ML estimates for materials that may not exist (not calculations):

Formula & Symmetry & Case & Method & Remark & Result \\
\hline
Pd33Se4 & R3, rhombohedral & - & ML-r2SCAN+rVV10 & probably metallic, and in good metals electrons carry most of the heat & minimum lattice thermal conductivity 0.643 W/(m K) \\
sodium ditelluride & Pbam, orthorhombic & - & ML-r2SCAN and r2SCAN+rVV10 & - & ionic permittivity 5.0 \\
La2AsSe & Pmmn, orthorhombic & - & ML-r2SCAN+rVV10 & - & permittivity at 633 nm (ε1) 5.9 \\
YInSn & I41md, tetragonal & - & ML-r2SCAN meta-GGA & - & interband ε2 (1 eV) 41.4 \\
ZrAgAl & Imma, orthorhombic & - & ML-r2SCAN meta-GGA & - & Young's modulus 172 GPa \\
BaSi2SnTe3Se3 & P-1 & - & ML-r2SCAN meta-GGA & - & zero point energy 27.2 meV/atom \\
Ba6Mn3Cr2As6O30 & P-1, triclinic & - & ML-r2SCAN+U and HSE06 & - & strongest infrared line's intensity 2907 km/mol \\
β-HfB2O5 & - & - & ML-r2SCAN meta-GGA & - & vibrational free energy (600 K) 45 meV/atom \\
La6IrP2Se3 & C2/m & - & ML-r2SCAN+rVV10 & - & interband ε2 (1 eV) 10.2 \\
YbMgZn6Cu4Pd8 & P3m1 & - & ML-r2SCAN meta-GGA & - & interband ε2 (1 eV) 38.2 \\
TiIrIn & C2/m, monoclinic & neutral vacancy on the Ti sublattice (V_Ti) & ML-r2SCAN meta-GGA & - & change of the net moment by a vacancy -0.003 μB \\
amorphous Fe56Y36Mn8 & - & - & ML-r2SCAN meta-GGA & a learned potential made the glass & mean coordination 11.8 \\